Learned estimates of DFT results for materials that may not exist (not first-principles results):

Within ML-DFT-r2SCAN, trigonal ordered Sr0.75Ba0.25Al2 in P3m1 is found to have a reflectance (λ = 650 nm) of 59.0 %.
Within ML-DFT-r2SCAN, cubic Ni3AgN in Pm-3m is found to have a reflectance (λ = 650 nm) of 42.6 %.
tetragonal BaMgZrGa4Ag12 in P4/mmm was studied in ML-DFT-r2SCAN, where its reflectance (λ = 650 nm) equals 68.5 %.
Nb16Zn3Si4Bi6C2 in R3m was studied in ML-DFT-r2SCAN, where its reflectance (λ = 650 nm) equals 54.8 %.
orthorhombic Ag3TiTe2Si2 in Cmm2 was studied in ML-DFT-r2SCAN, where its reflectance (λ = 650 nm) equals 44.0 %.
monoclinic ScTiNiGe2 in C2/m was studied in ML-DFT-r2SCAN, where its reflectance (λ = 650 nm) equals 50.5 %.
tetragonal YHf2Sn3 in P4/mmm was studied in ML-DFT-r2SCAN, where its reflectance (λ = 650 nm) equals 50.2 %.
tetragonal Pd3Co2Rh in P4/mmm was studied in ML-DFT-r2SCAN, where its reflectance (λ = 650 nm) equals 70.2 %.
Ta7W6 in R-3m was studied in ML-DFT-r2SCAN, where its reflectance (λ = 650 nm) equals 58.8 %.
Within ML-DFT-r2SCAN, tetragonal Sc3HfZn2 in P4mm is found to have a reflectance (λ = 650 nm) of 51.1 %.
Within ML-DFT-r2SCAN, Ta7NbCo8Au4 in Pmm2 is found to have a reflectance (λ = 650 nm) of 54.6 %.
Within ML-DFT-r2SCAN, tetragonal Zr4Au4In in I4/m is found to have a reflectance (λ = 650 nm) of 54.9 %.